# A fitted model's guesses for possibly hypothetical materials (not simulated directly)

We ran ML-r2SCAN+rVV10 on SnAg2BaS4 [P3121] and found that its ε_s is 10.8.

When ZnCs5SbTe6 [P-42m] is calculated with ML-r2SCAN and r2SCAN+rVV10, the ε_s is 8.4.

We ran ML-r²SCAN on MgBOF3 [P21/c] and found that its ε_s is 5.13.

We ran ML-r2SCANh on Ti6LiNaO13 [Cm] and found that its ε_s is 29.2.

When LiAlPO5H [P-1] is calculated with ML-r²SCAN, the ε_s is 7.2.

We ran ML-HSE06 on HfPdPr2O7 [Imma] and found that its ε_s is 20.9.

When IrCoP4 [P21] is calculated with ML-r²SCAN, the ε_s is 24.8.

When PbHf2O6 [Pm] is calculated with ML-r2SCAN+U, with HSE06's ε∞, the ε_s is 22.0.

We ran ML-r²SCAN on Ag7Zr7Sm2As7O38 [P-1] and found that its ε_s is 16.3.

We ran ML-r²SCAN on TaHfSc5N8 [R-3] and found that its ε_s is 62.0.

We ran ML-r2SCAN+U on W3PbSr2O10 [P21/c] and found that its ε_s is 28.4.

We ran ML-r2SCAN+U, with HSE06's ε∞ on Y17Te3O34 [P1] and found that its ε_s is 14.4.

We ran ML-r²SCAN on Hf2SeGeO8 [I-4] and found that its ε_s is 25.5.

When Lu6Si4O17 [P2/c] is calculated with ML-r²SCAN, the ε_s is 9.7.

We ran ML-r²SCAN on Bi3LaBaB2O10 [P1] and found that its ε_s is 25.6.

When W3CdCa6Sr2O18 [P21/c] is calculated with ML-r²SCAN, the ε_s is 26.1.

We ran ML-r2SCAN and r2SCAN+rVV10 on AlYBa2Te5 [Cmc21] and found that its ε_s is 12.8.

We ran ML-r2SCANh on CaSi2NiO6 [C2/c] and found that its ε_s is 8.0.

When UCr2Ba4S9 [P321] is calculated with ML-r2SCAN and r2SCAN+rVV10, the ε_s is 13.5.

When NpCeS4 [P4/mmm] is calculated with ML-HSEsol, the ε_s is 23.8.

When OsAgFe2O6 [I4/m] is calculated with ML-r2SCAN and HSE06, the ε_s is 23.1.

We ran ML-r²SCAN on titanium pyrophosphate [Pa-3] and found that its ε_s is 14.1.

We ran ML-r2SCAN and PBEsol+U on ordered Na0.5Li0.5MnAs [I4mm] and found that its ε_s is 16.8.

When BeGd2BaO5 [P4/mbm] is calculated with ML-r2SCAN and HSE06, the ε_s is 23.0.

When TaV3O10 [P4/n] is calculated with ML-r²SCAN, the ε_s is 47.9.

When ZnIn3AsTe4 [P1] is calculated with ML-r2SCAN+rVV10, the ε_s is 12.2.

When Ca3Ge3TeSe6 [P-3m1] is calculated with ML-r2SCAN and r2SCAN+rVV10, the ε_s is 24.2.

We ran ML-HSEsol on ordered Cd0.75Zn0.25Te [P-43m] and found that its ε_s is 10.0.

When Ga2GeS [I-42d] is calculated with ML-r²SCAN, the ε_s is 15.1.

When Al10MgO16 [P3m1] is calculated with ML-HSE06, the ε_s is 8.5.

We ran ML-r2SCAN and r2SCAN+rVV10 on Li2KAsS4 [I-42m] and found that its ε_s is 7.0.

When Bi2TeSe5 [P-1] is calculated with ML-HSE06+D3, the ε_s is 46.5.